As2 Cd3 O8 [P21/c, No. 14], silver at the cadmium position by ML-DFT-HSE06 (remark: further charges may be stable) -> acceptor ionization energy (−/0) 1.70 eV
Ni2MnTe3 [C2/m] by ML-DFT-r2SCAN -> unscreened plasma frequency 2.76 eV